formula  functional  remark  electron injection barrier [eV]
SiTe2(0001)/Bi2GeTe4(0001) contact  ML-r2SCAN+rVV10 with HSE06 band edges  this method failed a lab check  0.06